# Values estimated by a neural network for possibly hypothetical materials

We ran ML-r2SCAN+U on a (001)-oriented surface of CaV₂As₄O₁₄ (P1̄) (from the bulk band edges) and found that its IP is 6.5 eV.

We ran an ML model of a learned potential on Ge₀.₀₆As₀.₁₃Se₀.₈₁ glass and found that its mass density (ρ) is 4.1 g/cm3.